formula & space group & system & functional & remark & result \\
\hline
anti-K2NiF4-type Ca$_4$P$_2$O(001) contacted by body-centered cubic Nb(110) & - & - & ML-r2SCAN+rVV10 with HSE06 band edges & this method failed a lab check & φ$_{Bn}$ -0.02 eV \\
cubic Rb$_2$Te(111) contacted by tetragonal MnGa(001) & - & - & ML-r2SCAN+rVV10 with HSE06 band edges & this method failed a lab check & φ$_{Bn}$ 0.42 eV \\
cubic Nb$_3$Ge(110) deposited on cubic CdS(100) & - & - & ML-r2SCAN+rVV10 & this method failed a lab check & interface separation energy 3.20 J/m^2 \\
cubic ZrO$_2$(110)/half-Heusler LiAlGe(110) & - & - & ML-r2SCAN+rVV10 with HSE06 band edges & - & E$_v$(film) - E$_v$(substrate) -4.44 eV \\
Ac1 Ca6 N5 & P6$_3$/mcm & P replacing N (P$_{\mathrm{N}}$) & ML-r2SCAN with HSE06 band edges & further charges may be stable & E(+/0) - E$_{VBM}$ 0.47 eV \\
Ca3BrCl5 & P4 & - & ML-r2SCAN+rVV10 & - & electron band mass 0.99 m0 \\
perovskite thulium cobaltite & - & temperature: 300 K & ML-r2SCAN+U & - & lattice thermal conductivity κ$_l$ in the absence of isotopic disorder 10.5 W/(m·K) \\
ordered SnTe$_{0.5}$S$_{1.5}$ & C2/m & - & ML-r2SCAN+rVV10 & - & B$_0$ 31.4 GPa \\
Cd4 Cs3 Lu1 Mn2 S18 Y2 Zn6 & R-3m & - & ML-r²SCAN & - & G 25.1 GPa \\
Ga1 Ta3 Zr2 & P6$_3$/mmc & (11-22) face & ML-r²SCAN & - & work function φ 3.83 eV \\
La3P & Cmcm & (023) surface & ML-r²SCAN & - & work function φ 2.79 eV \\
C1 Ca1 F1 Y1 & P6$_3$/mmc & - & ML-r²SCAN & - & ΔH$_f$ -1.74 eV/atom \\
Ag3 Cu1 F8 & R-3m & - & ML-r²SCAN & - & G 25.4 GPa \\
LaSc & P4/mmm & (101) surface & ML-r²SCAN & - & CH$_3$ adsorption energy using the regularized-restored SCAN (r²SCAN) functional -0.20 eV \\
Cu12 Mn3 Te20 Tm5 & I-42m & - & ML-HSEsol & 4f levels left out & predicted energy band gap 0.00 eV \\
amorphous Si$_{0.57}$Zr$_{0.3}$B$_{0.13}$O$_x$N$_y$ (N/(N+O) = 0.47) & - & - & ML-r²SCAN & a learned potential made the glass & static dielectric constant 11.0 \\
Er1 P3 Zn3 & P6$_3$/mmc & - & ML-r2SCAN+rVV10 & - & G 53 GPa \\
Al$_{0.5}$Y$_{0.5}$O$_{1.29}$N$_{0.14}$/SiGe$_3$ heterojunction & - & - & ML-r2SCAN with hybrid band edges & a learned potential made the glass; this method failed a lab check & electron injection barrier 2.27 eV \\
Ta-terminated TaB$_2$(0001)/Ni(111) interface & - & - & ML-r2SCAN+rVV10 & this method failed a lab check & work of interfacial separation per unit area 5.60 J/m^2 \\
RbRa2(HPO4)(H2PO4)3·2H2O & P1 & - & ML-r²SCAN & - & G 14.3 GPa \\
ordered Ga$_{0.5}$Al$_{0.5}$Sb & R3m & Sb antisite on the Ga site (Sb$_{\mathrm{Ga}}$) & ML-r2SCAN with HSE06 band edges & further charges may be stable & E(0/-) - E$_{VBM}$ 1.25 eV \\
Fd-3m Mg2GeO4(110) on R-3c InF3(10-14) & - & - & ML-r2SCAN+rVV10 with HSE06 band edges & - & E$_v$(film) - E$_v$(substrate) 2.52 eV \\
Be1 Te2 Zn1 & I-42d & - & ML-r2SCAN+rVV10 & - & B$_0$ 56 GPa \\
In$_{0.5}$Ga$_{0.5}$As$_{0.75}$P$_{0.25}$/MgTe$_{0.25}$S$_{0.75}$ heterojunction grown on InP(001) & - & - & ML-HSE06 + SOC & this method failed a lab check & E$_c$(second layer) - E$_c$(first layer) 1.05 eV \\
film of Ni$_2$Ga$_3$ on CdS(10-10) & - & - & ML-r²SCAN & - & interfacial energy 1.00 J/m^2 \\
Pnma Sr3GeO(010) on P21/c TaON(100), fit 2 & - & - & ML-r2SCAN+rVV10 with HSE06 band edges & - & E$_v$(film) - E$_v$(substrate) 2.91 eV \\
As1 Nd1 S1 & Pnma & - & ML-r²SCAN & - & B$_0$ 80 GPa \\
B5 K2 Na1 O10 Zn1 & C2/c & (001) face & an ML model of the study of adsorption in HSE06+D4 (starting from r2SCAN's structures) & - & hydrogen adsorption energy E$_{ads}$ at the HSE06-D4 level 1.48 eV \\
B4 Tl2 Zr3 & P-3m1 & (10-18) face & ML-r2SCAN+rVV10 & - & surface energy 1.79 J/m^2 \\
SiBeO$_3$/4H-SiC heterojunction & - & - & ML-r2SCAN with hybrid band edges & a learned potential made the glass; this method failed a lab check & electron injection barrier 2.56 eV \\
Al14 Bi1 N25 Y2 & P-1 & - & ML-r²SCAN & - & predicted energy band gap 1.99 eV \\
Al$_2$O$_3$ with a Pt$_3$Sn overlayer & - & - & ML-r²SCAN & a learned potential made the glass; this method failed a lab check & effective workfunction Φ$_{eff}$ 4.98 eV \\